Predictions of a model fitted to DFT for real and hypothetical materials (not calculations).

Co3Mn (P63/mmc), (0001) surface; an ML model of the study of adsorption in HSE06 (starting from r2SCAN's structures); adsorption energy of OH by HSE06 -0.58 eV